Estimates from a network trained on simulations for possibly hypothetical materials.

| Crystal | Symmetry | Case | Functional | Remark | Result |
|---|---|---|---|---|---|
| CuBSeS | Cc | As atom occupying a Se lattice site (AsSe) | ML-r2SCAN with HSE06 band edges | further charges may be stable | (0/1-) charge transition level above the VBM 0.6 eV |
| a-In–Ge–As–Se (16 at.% In, 10 at.% Ge, 6 at.% As and 68 at.% Se) | - | - | ML-r2SCAN+rVV10 | a learned potential made the glass | formation energy per atom -0.3 eV atom⁻¹ |
| Zr (zirconium) | P6_3/mmc | titanium dissolved at low concentration | ML-r2SCAN | - | E_sol relative to the pure solute element 0.3 eV |
| Ca3YRhO6 | R-3c | - | ML-r2SCAN | - | CBM effective mass 5 m0 |